Rough figures, taken from calculations and perturbed at random

{"compound": "cubic C", "space_group": "Fd-3m", "system": "migration of the Ti interstitial, diamond-cubic, q = 0", "method": "approximate r2SCAN", "E_m (3D) [eV]": 1.91}
{"compound": "cubic InP", "space_group": "F-43m", "system": "migration of the Sb interstitial, zinc-blende, q = +3", "method": "approximate r2SCAN", "E_m (3D) [eV]": 1.28}
{"compound": "Cu", "space_group": "Fm-3m", "system": "Mn migration by the vacancy mechanism, fcc, on Cu's site, paired with a vacancy of Cu", "method": "approximate r2SCAN", "E_m (3D) [eV]": 1.04}
{"compound": "TiO2", "space_group": "I41/amd", "system": "In migration by the interstitial mechanism, anatase, charge +3", "method": "approximate r2SCAN", "E_m (3D) [eV]": 0.97}